Estimated by a model fitted to DFT

Calculations on P-3m1 MgBe2N2(0001) on Pnma Sr2Ge(100) with ML-predicted r²SCAN+rVV10 yield a separation work of 0.52 J/m².

With ML-predicted r²SCAN+rVV10, we obtain for Fm-3m Al(110) on Pnma PdSi(101) a separation work of 2.18 J/m².

Calculations on Cu3Au(111) on Pd2Si(0001) (Fe2P structure) with ML-predicted r²SCAN+rVV10 (remark: this method has passed no lab check, and failed one on pairs that react) yield an ideal work of separation (W_sep) of 2.71 J/m².

With ML-predicted r²SCAN+rVV10, we obtain for hafnium(0001)/molybdenum disilicide (001) (remark: this method has passed no lab check, and failed one on pairs that react) an ideal work of separation (W_sep) of 4.25 J/m².

Calculations on I4/mmm VNi3(001) on I4/mcm Mo5Si3(100) with ML-predicted r²SCAN+rVV10 yield a separation work of 5.08 J/m².

Calculations on P-1 HfZrO4(101) [baddeleyite (-101)] on Pmn21 Cu2CdSiSe4(110) with ML-predicted r²SCAN+rVV10 yield a separation work of 0.57 J/m².

With ML-predicted r²SCAN+rVV10, we obtain for a cubic TiRe(100)/tetragonal rubidium azide (001) stack (remark: this method failed a lab check: work of separation) a separation work of 1.75 J/m².

Calculations on an orthorhombic RbO(011)/tetragonal BaCu₂O₂(100) stack with ML-predicted r²SCAN+rVV10 yield a separation work of 0.52 J/m².